Task: estimate the ML-HSE06 result for Ga2MgTe3Se (C2).
Answer: sub-bandgap reflectance 0.203

Task: estimate the ML-r2SCAN result for Ca2Mn2O2SeS (Cm).
Answer: VB1–VB2 splitting in the spin channel of the VBM 0.120 eV

Q: What does ML-r2SCAN give for Ag5Nb3Zr2Hf2Li3 (P4/n)?
A: The predicted E_g^SOC is 0.00 eV.

Q: What does ML-r2SCAN give for Sr3CoC3N3 (P63/m)?
A: The cohesive energy per atom is 5.42 eV atom⁻¹.